According to ML-r²SCAN, monoclinic Ba3Ag3Zn [C2/m, No. 12] has a modulus of rigidity (G) of 9.9 GPa.